Estimated by a model fitted to DFT

* cubic LiI (100)/cubic KCl (100) junction: ML-r2SCAN+rVV10 work per unit area to separate the interface into two free surfaces 0.34 J/m^2
* Pnma PtSi(100) on Cmcm NbB(001): ML-r2SCAN+rVV10 work per unit area to separate the interface into two free surfaces 3.73 J/m^2
* cubic YMg (110)/cubic HoS (100) junction: ML-r2SCAN+rVV10 work per unit area to separate the interface into two free surfaces 1.34 J/m^2
* hexagonal Nb3S4 (10-10)/cubic MgSe2 (100) junction: ML-r2SCAN+rVV10 (remark: this method failed a lab check: work of separation) work per unit area to separate the interface into two free surfaces 1.43 J/m^2
* tetragonal Nb5Se4 (110)/orthorhombic TiSi (001) junction: ML-r2SCAN+rVV10 work per unit area to separate the interface into two free surfaces 1.51 J/m^2
* P4/mmm MnPt(001) on Pm-3m TbZn(100): ML-r2SCAN+rVV10 work per unit area to separate the interface into two free surfaces 3.15 J/m^2
* Pm-3m ScF3(100) on P4/nmm SrHBr(001): ML-r2SCAN+rVV10 work per unit area to separate the interface into two free surfaces 0.43 J/m^2
* tetragonal ZnGeAs2 (100)/orthorhombic SrSnO3 (010) junction: ML-r2SCAN+rVV10 work per unit area to separate the interface into two free surfaces 1.4 J/m^2
* cubic RbI (110)/orthorhombic CaCl2 (110) junction: ML-r2SCAN+rVV10 work per unit area to separate the interface into two free surfaces 0.3 J/m^2
* hexagonal TaS2 (0001)/hexagonal NbSe2 (0001) junction: ML-r2SCAN+rVV10 work per unit area to separate the interface into two free surfaces 0.38 J/m^2
* P4/nmm CuMnAs(100) on I4/mmm Pt2Si(112): ML-r2SCAN+rVV10 work per unit area to separate the interface into two free surfaces 2.54 J/m^2
* cubic LaPd3 (100)/tetragonal PdHg (101) junction: ML-r2SCAN+rVV10 work per unit area to separate the interface into two free surfaces 2.57 J/m^2
* hexagonal Hf2S (0001)/cubic LaTe (100) junction: ML-r2SCAN+rVV10 work per unit area to separate the interface into two free surfaces 1.88 J/m^2
* P4/mmm CuAu(101) on Pm-3m SrHg(100): ML-r2SCAN+rVV10 work per unit area to separate the interface into two free surfaces 2.19 J/m^2
* P-6m2 WC(10-10) on Pnma BaCu2S2(100): ML-r2SCAN+rVV10 (remark: this method failed a lab check: work of separation) work per unit area to separate the interface into two free surfaces 1.98 J/m^2
* hexagonal V2AlC (0001)/orthorhombic ScGe (001) junction: ML-r2SCAN+rVV10 work per unit area to separate the interface into two free surfaces 3.38 J/m^2